The (041) surface plane of sodium iron boride NaFeB$_{4}$ (Pbam, No. 55) was studied in ML-r²SCAN, where its work function equals 3.93 eV.
Within ML-r2SCAN+rVV10, the Cs$_{2}$P$_{3}$ (001)/Cu$_{2}$ZnSnS$_{4}$ (100) interface (remark: this method failed a lab check) is found to have a work of separation W$_{sep}$ of 0.49 J/m².
amorphous Bi30In29Sn28S13 oxide was studied in ML-r²SCAN (remark: a learned potential made the glass), where its ε$_{s}$ equals 17.3.
the interface between Mo (110) and KMgF$_{3}$ (110) was studied in ML-r2SCAN+rVV10 (remark: this method failed a lab check), where its work of separation W$_{sep}$ equals 0.77 J/m².
LaAl0.25Y0.75O3/SrSnO3 on CaZr0.75Ti0.25O3(001) was studied in an ML model of a dielectric-dependent hybrid with spin–orbit coupling (remark: this method failed a lab check), where its band offset CBM(SrSnO$_{3}$) − CBM(LaAl$_{0.25}$Y$_{0.75}$O$_{3}$) equals -3.01 eV.
Within ML-r²SCAN, melt-quenched amorphous SiO$_{2}$–Al$_{2}$O$_{3}$–Ta$_{2}$O$_{5}$–Y$_{2}$O$_{3}$ (52.9 mol% SiO$_{2}$, 23.5 mol% Al$_{2}$O$_{3}$, 17.6 mol% Ta$_{2}$O$_{5}$, 5.9 mol% Y$_{2}$O$_{3}$) (remark: a learned potential made the glass) is found to have a formation energy per atom (ΔE$_{f}$) of -3.04 eV atom⁻¹.
amorphous Si96Al4 oxide was studied in ML-r2SCAN with HSE06's shift (remark: a learned potential made the glass; this method failed a lab check), where its predicted optical band gap E$_{g}$ from the Tauc plot equals 7.84 eV.
Na$_{12}$Mn$_{6}$TePd$_{3}$S$_{14}$ (R$\bar{3}$, No. 148) was studied in ML-r²SCAN, where its bulk modulus B$_{0}$ equals 39.7 GPa.
the a-HfO$_{2}$/Pb$_{3}$Al interface, interfacial oxygen 4.5 nm⁻² was studied in ML-r²SCAN (remark: a learned potential made the glass; this method failed a lab check), where its effective work function (EWF) equals 4.30 eV.
Within an ML model of the study of adsorption in HSE06+D4 (starting from r2SCAN's structures), the (111) surface plane of vanadium oxide V$_{2}$O$_{5}$ (C2/c, No. 15) is found to have an energy change on hydrogen adsorption using the HSE06 hybrid functional with Grimme's D4 dispersion of -1.40 eV.
The (100) surface plane of hafnium titanium tin oxide Hf$_{6}$TiSnO$_{16}$ (P2$_{1}$2$_{1}$2$_{1}$, No. 19) (from the bulk band edges) was studied in ML-HSE06, where its VBM depth below vacuum equals 7.93 eV.
the magnesium gallium titanium oxide MgGa$_{2}$TiO$_{6}$ (R3, No. 146) was studied in ML-r²SCAN, where its static dielectric constant ε$_{0}$ equals 19.1.